# Machine-learning estimates for materials that may not exist (not calculations)

We ran an ML model of a learned potential on Ta₀.₄₉Si₀.₄₂Ti₀.₀₉O₂.₂₄₅ glass and found that its density is 4.6 g/cm³.